ML-DFT (r2SCAN) gives La₄Nb₃TlO₁₅ in Cmcm, No. 63 an ε_∞ of 5.04. ML-DFT (r2SCAN) predicts that K₂Cu₂NpTe₄ in C2/m, No. 12 has a r2SCAN high-frequency relative permittivity of 8.6. ML-hybrid DFT (HSE06) predicts that SmFe₃(PrO₃)₄ in R32, No. 155 has an ε_∞ of 4.83. ML-hybrid DFT (HSE06) gives Ag₂PdAlF₆ in Pcca, No. 54 an ε_∞ of 3.06. ML-DFT (r2SCAN) predicts that MgZnIrO4 in Imma has a r2SCAN high-frequency relative permittivity of 6.30. ML-DFT (r2SCAN) gives KBaSrLaZn₈Al₈N₁₆ in I-4, No. 82 a r2SCAN high-frequency relative permittivity of 5.59. ML-hybrid DFT (HSE06) gives WSeS in R3m, No. 160 an ε_∞ of 11.2. ML-hybrid DFT (HSE06) predicts that SrLu₂Se₄ in Imma, No. 74 has an ε_∞ of 5.80.